These calculated values have been blurred a little, so none is exact.

Approximate DFT-r2SCAN predicts the transition level above valence band (+4/0) for Cd on Ga's site next to P on N's site in wurtzite GaN (P63mc) (remark: Cd_Ga–P_N(+4) can rearrange into a lower defect; Cd_Ga–P_N(+4) may not be converged; Cd_Ga–P_N can rearrange into a lower defect) to be 0.10 eV.
We report the approximate r2SCAN (Ansatz, on VASP's structure, force limit: 0.015, k points: 3) segregation energy from the bulk for S substituting for Si in the film (site 1, 2 Ti and 4 Si neighbors) of the amorphous Ti0.50Si0.50/Si contact (wide sample 4) as -3.14 eV.
Note on PtSTe/WSi2N4 bilayer (remark: this method failed a lab check: barrier for holes): hole barrier from the lower sheet into the upper with approximate r2SCAN+rVV10 with HSE06 band edges is about -0.84 eV.
The approximate DFT-HSE06 migration barrier (along [0 0 1]) for the nitrogen–vacancy pair moving on the oxygen sublattice in SnO2 (No. 136, rutile, q=+1) is about 2.02 eV.
